Surrogate-model predictions

TiSb2 (101)/Pd7Se2 (10-1) stack
functional: ML-estimated r2SCAN+rVV10
interface separation energy: 2.5 J/m2

Ni3Se2 (10-11)/CaS (100) stack
functional: ML-estimated r2SCAN+rVV10
remark: this method failed a lab check: work of separation
interface separation energy: 0.85 J/m2

NbGe2 (0001)/NbRu (110) stack
functional: ML-estimated r2SCAN+rVV10
interface separation energy: 4.26 J/m2

Cd (0001)–YVO4 (110) (zircon type) interface
functional: ML-estimated r2SCAN+rVV10
remark: this method failed a lab check: a work of adhesion's change between two substrates
work of interfacial separation per unit area: 0.47 J/m2

LaSe (100)/AuSn (10-11) stack
functional: ML-estimated r2SCAN+rVV10
interface separation energy: 1.68 J/m2

MgPd (111)/ZrB12 (100) stack
functional: ML-estimated r2SCAN+rVV10
interface separation energy: 2.81 J/m2

YB12 (110)/Sn (101) stack
functional: ML-estimated r2SCAN+rVV10
interface separation energy: 1.78 J/m2

WB (001)/CoF2 (101) stack
functional: ML-estimated r2SCAN+rVV10
remark: this method failed a lab check: work of separation
interface separation energy: 1.25 J/m2

cubic C (111)/YI3 (0001) stack
functional: ML-estimated r2SCAN+rVV10
interface separation energy: 0.26 J/m2

Pmmn Cu3Sn(001) on I-42d AgGaSe2(110)
functional: ML-estimated r2SCAN+rVV10
remark: this method failed a lab check: work of separation
interface separation energy: 0.94 J/m2

ErMg (110)/TiB2 (0001) stack
functional: ML-estimated r2SCAN+rVV10
interface separation energy: 4.26 J/m2

Zr2InN (0001)/Co2MnAl (100) stack
functional: ML-estimated r2SCAN+rVV10
interface separation energy: 4.56 J/m2

Pm-3m CuAu3(110) on R-3m Ba3V2O8(01-12)
functional: ML-estimated r2SCAN+rVV10
remark: this method failed a lab check: work of separation
interface separation energy: 0.95 J/m2

P63/mmc Pt2B(10-10) on P-6m2 WN(10-12)
functional: ML-estimated r2SCAN+rVV10
interface separation energy: 4.27 J/m2

Ta2C (01-11)/Rb2S (110) stack
functional: ML-estimated r2SCAN+rVV10
remark: this method failed a lab check: work of separation
interface separation energy: 1.2 J/m2

NbB2 (11-20)/Ti2GaC (0001) stack
functional: ML-estimated r2SCAN+rVV10
interface separation energy: 4.58 J/m2

ZrTe2 (0001)/IrO2 (101) stack
functional: ML-estimated r2SCAN+rVV10
interface separation energy: 0.47 J/m2

Ti2AlN (0001)/monoclinic ZrO2 (110) stack
functional: ML-estimated r2SCAN+rVV10
remark: this method failed a lab check: work of separation
interface separation energy: 2.36 J/m2

Mo (100)/LaZn (100) stack
functional: ML-estimated r2SCAN+rVV10
interface separation energy: 3.59 J/m2

CaAgP (10-10)/wurtzite CuI (10-10) stack
functional: ML-estimated r2SCAN+rVV10
interface separation energy: 1.25 J/m2

P-3m1 Ta2C(01-11) on P42/mnm ZnF2(100)
functional: ML-estimated r2SCAN+rVV10
remark: this method failed a lab check: work of separation
interface separation energy: 1.51 J/m2

P42/mnm MoO2(101) on R-3c InF3(11-20)
functional: ML-estimated r2SCAN+rVV10
remark: this method failed a lab check: work of separation
interface separation energy: 1.78 J/m2

Pt2B (0001)/MgI2 (0001) stack
functional: ML-estimated r2SCAN+rVV10
remark: this method failed a lab check: work of separation
interface separation energy: 0.54 J/m2

BaNbO3 (111)/Pb (100) stack
functional: ML-estimated r2SCAN+rVV10
interface separation energy: 1.58 J/m2

Nb (110)/PrPt2 (111) stack
functional: ML-estimated r2SCAN+rVV10
interface separation energy: 3.45 J/m2

PrMg (110)/ThRh3 (110) stack
functional: ML-estimated r2SCAN+rVV10
interface separation energy: 3.97 J/m2

P6/mmm LaCu2(0001) on Pnma TiSi(001)
functional: ML-estimated r2SCAN+rVV10
interface separation energy: 2.85 J/m2

Bi (0001)/Ta (110) stack
functional: ML-estimated r2SCAN+rVV10
interface separation energy: 1.51 J/m2

Ti5Si3 (0001)/RuAl (111) stack
functional: ML-estimated r2SCAN+rVV10
interface separation energy: 6.16 J/m2

YCuS2 (100)/RbLaO2 (10-14) stack
functional: ML-estimated r2SCAN+rVV10
interface separation energy: 0.5 J/m2

In (101)–N-terminated MoN (11−20) (δ-MoN type) interface
functional: ML-estimated r2SCAN+rVV10
remark: this method has passed no lab check, and failed one on pairs that react
work of interfacial separation per unit area: 0.9 J/m2

Ag3Sn (001)/CuRhO2 (01-12) stack
functional: ML-estimated r2SCAN+rVV10
remark: this method failed a lab check: work of separation
interface separation energy: 1.55 J/m2